melt-quenched amorphous Sb42Te42S16 was studied in ML-r2SCAN+rVV10 (remark: a learned potential made the glass), where its formation energy equals -0.05 eV/atom. Within ML-r2SCAN+rVV10, amorphous Ti59Nb21Ba20 oxide (remark: a learned potential made the glass) is found to have a formation energy of -3.26 eV/atom. amorphous Sn51Si35Zn14 oxide was studied in ML-r2SCAN+rVV10 (remark: a learned potential made the glass), where its formation energy equals -2.12 eV/atom. Within ML-r2SCAN+rVV10, amorphous Sn53Al19In17Ca11 oxide (remark: a learned potential made the glass) is found to have a formation energy of -2.15 eV/atom. a-Fe60B31Hf9 was studied in ML-DFT-r2SCAN (remark: a learned potential made the glass), where its formation energy equals -0.08 eV/atom. melt-quenched amorphous Ge74Sb16As10 was studied in ML-r2SCAN+rVV10 (remark: a learned potential made the glass), where its formation energy equals 0.17 eV/atom. Within ML-r2SCAN+rVV10, amorphous Si89Hf11 oxynitride with 31% N (remark: a learned potential made the glass) is found to have a formation energy of -2.35 eV/atom. Within ML-r2SCAN+rVV10, melt-quenched amorphous SiO2-La2O3 (molar ratio 99:1) (remark: a learned potential made the glass) is found to have a formation energy of -2.99 eV/atom. melt-quenched amorphous Si0.67B0.19Ge0.07Mg0.07O1.38N0.3 was studied in ML-r2SCAN+rVV10 (remark: a learned potential made the glass), where its formation energy equals -2.42 eV/atom. Within ML-r2SCAN+rVV10, amorphous N95H5 at 3.389 g/cm³ (remark: a learned potential made the glass) is found to have a formation energy of 0.12 eV/atom. melt-quenched amorphous Ta39Au32H29 (2.284 g/cc) was studied in ML-r2SCAN+rVV10 (remark: a learned potential made the glass), where its formation energy equals 0.04 eV/atom. amorphous Ge30Sb25Ga10Se35 was studied in ML-r2SCAN+rVV10 (remark: a learned potential made the glass), where its formation energy equals -0.12 eV/atom. Within ML-r2SCAN+rVV10, melt-quenched amorphous Co85H15 (2.417 g/cc) (remark: a learned potential made the glass) is found to have a formation energy of 0.28 eV/atom. Within ML-DFT-r2SCAN, melt-quenched amorphous Ni70Nb16N10P4 (remark: a learned potential made the glass) is found to have a formation energy of -0.17 eV/atom. a-Fe69C17Hf14 was studied in ML-DFT-r2SCAN (remark: a learned potential made the glass), where its formation energy equals 0.09 eV/atom. Within ML-r2SCAN+rVV10, melt-quenched amorphous Ge37Te32Sb31 (remark: a learned potential made the glass) is found to have a formation energy of 0.10 eV/atom.